Machine-learning estimates, not calculations

Task: estimate the estimated r2SCAN+rVV10 result for CoAl (100) on top of CdP$_2$ (010) (remark: this method failed a lab check: work of separation).
Answer: work of separation per unit area 3.37 J/m2